Surrogate-model predictions

With estimated HSE06, we obtain for the As_N-V_N pair in wurtzite AlN (remark: shallow levels aren't counted) a transition level above valence band (0/-1) of 4.46 eV. With estimated r2SCAN, we obtain for I on the Al site paired with a Al vacancy in Al in Fm-3m (fcc) a migration energy of 1.16 eV. With ML-r2SCAN, we obtain for the Ge interstitial in the 0 charge state in Y3Al5O12 (garnet) a migration barrier of 0.62 eV. With ML-estimated HSE06, we obtain for one I atom in place of a host N atom and Sc on the Si sublattice side by side in orthorhombic Si2N2O a fixed-charge binding energy for I_N(+2) + Sc_Si(0) → I_N–Sc_Si(+2) of 1.56 eV. Calculations on the 1NN complex of the P_F substitutional defect with interstitial Na in CaF2 in Fm-3m with ML-estimated HSE06 yield a complex binding energy, P_F(0) + Na_i(+1) → P_F–Na_i(+1) of 0.48 eV. Calculations on the 0 state of Sn_Zn + V_Zn complex in ZnTe in F-43m (zinc-blende) with surrogate HSE06 yield a hopping barrier for long-range diffusion of 1.53 eV. Calculations on the F interstitial as a nearest neighbour of the Ge-on-C substitution in diamond with ML-predicted HSE06 yield a pair binding energy for a Fermi level at the valence band's top of 0.41 eV. With ML-r2SCAN, we obtain for the interstitial Fe atom, q = +3 in HfO2 in Pca21 (polar orthorhombic) a diffusion barrier of 2.94 eV. Calculations on a nearest-neighbor pair of a nickel atom at an interstitial site and an extra, interstitial nickel atom in A-type La2O3 with ML-HSE06 yield an energy gain upon Ni_i(-2) + Ni_i(-1) → Ni_i–Ni_i(-3) of 0.41 eV. Calculations on the Be interstitial and Sc occupying one B site on neighbouring sites in h-BN in P63/mmc with ML-predicted HSE06 (remark: shallow levels aren't counted) yield a +2/+1 level relative to the VBM of 2.49 eV. With ML-estimated r2SCAN, we obtain for Hf_int, q = +2 in silicon a long-range migration barrier of 1.95 eV. Calculations on Se in place of one O atom beside substitutional P on the Si sublattice in hafnon (HfSiO4) with estimated HSE06 (remark: shallow levels aren't counted) yield a thermodynamic charge transition level (-1/-3) from the valence band of 6.3 eV. Calculations on one Fe atom in an interstitial position with one C atom in place of a host Sn atom as its nearest neighbour in rutile SnO2 with estimated HSE06 yield a neutral complex dissociation energy of 1.67 eV. Calculations on the first-neighbour pair formed by Li at an interstitial site and Cl occupying one O site in m-ZrO2 with estimated HSE06 (remark: shallow levels aren't counted) yield a +1/0 thermodynamic level (from VBM) of 4.82 eV. With estimated HSE06, we obtain for a complex of Si at a site normally held by Cu and the N_i defect at nearest-neighbour separation in Cu2O in Pn-3m (remark: shallow levels aren't counted) a transition level below conduction band (+1/0) of 1.73 eV. Calculations on As on O's site next to Y on Ti's site in anatase TiO2 with estimated HSE06 (remark: shallow levels aren't counted) yield a transition level above valence band (+6/+4) of 1.67 eV. With ML-predicted r2SCAN, we obtain for Fe on interstitial sites with charge +2 in HfZrO4 in Pc (ordered ferroelectric) a diffusion barrier of 2.45 eV. Calculations on the nearest-neighbour configuration of a single Na interstitial and a vacant As site in zinc-blende GaAs with estimated HSE06 (remark: shallow levels aren't counted) yield a transition level for +2/0 relative to the VBM of 0.51 eV. With estimated HSE06, we obtain for the F_i-Fe_i pair in sapphire (Al2O3) a fixed-charge binding energy for F_i(0) + Fe_i(+3) → F_i–Fe_i(+3) of 0.49 eV. With ML-estimated HSE06, we obtain for a complex of a Hf_Zn substitution and an O interstitial in crystalline InGaZnO4, with Ga and Zn ordered in rows (remark: shallow levels aren't counted) a depth of the +2/0 level below the CBM of 1.2 eV. Calculations on a nearest-neighbor pair of sodium replacing a germanium atom and a F_O substitution in rutile GeO2 in P42/mnm with surrogate HSE06 (remark: shallow levels aren't counted) yield a ε(+1/0) referenced to the valence band edge of 0.5 eV. With estimated HSE06, we obtain for lithium at a zinc site next to substitutional lithium on the zinc sublattice in zinc-blende ZnSe in F-43m a binding energy (positive if they attract) (Li_Zn(-1) + Li_Zn(-1) + h⁺ → Li_Zn–Li_Zn(-1)) of -0.1 eV. With surrogate r2SCAN, we obtain for substitutional In on the Ni sublattice diffusing with a Ni vacancy in orthorhombic NiSi a kinetic barrier to long-range diffusion of 2.59 eV. With estimated HSE06, we obtain for the As_Ga-H_i complex in β-Ga2O3 a charge-neutral pair binding energy of 0.44 eV.